Estimates, from a fitted model

Columns: ML-estimated lattice constant c [Å]; ML-estimated mean atomic volume [Å³]; ML-estimated formation enthalpy [eV/atom]; ML-estimated Debye temperature θ_D [kelvin]
tetragonal BePrAsO (P4/nmm) is 8.61 16.55 -2.08 390
Nd5.98Gd0.02NiGe2S14 (P63) is 5.84 21.9 -1.74 290
tetragonal MgEu2Ge2O7 (P-421m) is 6.04 14.76 -2.74 370
tetragonal Ni2CeP2 (I4/mmm) is 8.95 14.93 -1.05 380
Pb0.08Sn2.92N4 (P31c) is 9.50 13.22 0.04 460
tetragonal PdBaF4 (P4/nmm) is 8.73 17.54 -2.86 220
trigonal FeMn2BaH8 (P-3m1) is 6.14 10.34 -0.30 400
rhombohedral Pd17Sc2 (R-3m) is 7.53 15.13 -0.36 290